Surrogate-model predictions

CoSi₂(111)/PrCd(110) interface | surrogate r²SCAN+rVV10 | work of separation: 2.67 J/m²
Fm-3m CoSi2(111) on Imma Ca3GeO(011) | surrogate r²SCAN+rVV10 (remark: this method failed a lab check: work of separation) | work of separation: 2.52 J/m²
Co₂AlSi₂(0001)/BAs(111)B interface | surrogate r²SCAN+rVV10 (remark: this method failed a lab check: work of separation) | work of separation: 2.16 J/m²
Cu(111)/Pd₅B₂(100) interface | surrogate r²SCAN+rVV10 | work of separation: 3.09 J/m²